A fitted model's guesses for materials that may not exist:

bilayer ThTe3 was studied in ML-r²SCAN+rVV10 (remark: this method failed a lab check), where its separation energy per unit area equals 0.294 J/m². Ir substituting for O in hexagonal perovskite Ba₅Ta₄O₁₅ was studied in ML-HSE (remark: further charges may be stable), where its acceptor level (0/-) above Ev equals 2.85 eV. Within ML-r²SCAN+rVV10, amorphous 23.9Al₂O₃–16.9In₂O₃–31HfO₂–28.2ZnO (mol%) (remark: a learned potential made the glass) is found to have a material density of 6.19 g/cm3. Within ML-HSE, triclinic C₁₄H₂₀ClRhN₂Se (P1̄, no. 2) is found to have a predicted band-gap energy of 3.59 eV. Au (110) on KH (100), fit 2 was studied in ML-r²SCAN+rVV10 with HSE06 band edges (remark: this method failed a lab check), where its Schottky barrier to the conduction band equals 1.38 eV. Within ML-r²SCAN, Ru2Si on 4H-SiC(0001) is found to have an interfacial energy σ of 1.47 J/m². Within ML-r²SCAN, a neutral S vacancy defect in monoclinic Ca₂AlNbS₆ (P2₁/c, no. 14) (μ_S at the S-rich limit) is found to have a formation enthalpy of 2.06 eV. the HfSiO₄–crystalline Y₃Rh interface was studied in ML-r²SCAN (remark: a learned potential made the glass), where its W_sep (unrelaxed) equals 3.20 J/m². Within ML-HSE, orthorhombic MgZn₃Cd₈As₂₄ (F222, no. 22) is found to have a predicted band-gap energy of 0.94 eV. Within ML-r²SCAN with HSE06's shift, amorphous 27.4Sc₂O₃–44.6TiO₂–17.8HfO₂–10.2ZrO₂ (mol%) (remark: a learned potential made the glass; this method failed a lab check) is found to have a predicted Tauc gap of 4.37 eV. Within ML-r²SCAN with HSE06's shift, amorphous Sb₄₃Ag₅S₅₂ (remark: a learned potential made the glass; this method failed a lab check) is found to have a predicted Tauc gap of 1.30 eV. Within ML-r²SCAN, Ho2In2MoWO12 (Cm) (at 300 K) is found to have a lattice thermal conductivity κ_pure of isotopically pure material of 2.77 W m⁻¹ K⁻¹.